# Machine-learning estimates

Compound, Theory, Remark, n-SBH [eV]
"YRh on Si(111), with segregated Se", ML-r2SCAN with HSE06 band edges, this method failed a lab check, 0.37
GaSb(001)–ZrGa interface, ML-r2SCAN with HSE06 band edges, this method failed a lab check, 0.42
O-terminated diamond(110)–ScNi2Ga interface, ML-r2SCAN with HSE06 band edges, this method failed a lab check, 3.83
Nb3Ga2 on ZnTe(001), ML-r2SCAN with HSE06 band edges, this method failed a lab check, 1.40
IrGe on ZnTe(110), ML-r2SCAN with HSE06 band edges, this method failed a lab check, 1.21
TiZn3 on diamond(111), ML-r2SCAN with HSE06 band edges, this method failed a lab check, 4.00
c-BN(001)–CaGe interface, ML-r2SCAN with HSE06 band edges, this method failed a lab check, 2.91
SiGe(110)–PdBi2 interface, ML-r2SCAN with HSE06 band edges, this method failed a lab check, 0.77
Cd2SeTe(110)–MoNi3 interface, ML-r2SCAN with HSE06 band edges, this method failed a lab check, -0.25
GaN(0001)–MgPd interface, ML-r2SCAN with HSE06 band edges, this method failed a lab check, 1.21
Si(001)–TiFe interface, ML-r2SCAN with HSE06 band edges, this method failed a lab check, 0.34
ScP on diamond(001), ML-r2SCAN with HSE06 band edges, this method failed a lab check, 4.19
AlN(10-10)–TaC interface, ML-r2SCAN with HSE06 band edges, this method failed a lab check, 2.56
diamond(111)–Zr3Ir interface, ML-r2SCAN with HSE06 band edges, this method failed a lab check, 4.04
TaRu on GaAs(001), ML-r2SCAN with HSE06 band edges, this method failed a lab check, 0.63
BAs(110)–HfPt3 interface, ML-r2SCAN with HSE06 band edges, this method failed a lab check, 1.45
VIr on AlN(10-10), ML-r2SCAN with HSE06 band edges, this method failed a lab check, 2.80
GaN(0001)–SrSi interface, ML-r2SCAN with HSE06 band edges, this method failed a lab check, 0.33
YZn3 on c-BN(001), ML-r2SCAN with HSE06 band edges, this method failed a lab check, 3.28
"Si(111)–Hf5Si3 interface, with interfacial Ca", ML-r2SCAN with HSE06 band edges, this method failed a lab check, 0.38
"Si(110)–HfMo2 interface, with interfacial Pt", ML-r2SCAN with HSE06 band edges, this method failed a lab check, 0.51
Mo3Si on AlN(0001), ML-r2SCAN with HSE06 band edges, this method failed a lab check, 2.43
4H-SiC(0001)–YSe interface, ML-r2SCAN with HSE06 band edges, this method failed a lab check, 1.20
4H-SiC(000-1)–WNi4 interface, ML-r2SCAN with HSE06 band edges, this method failed a lab check, 1.33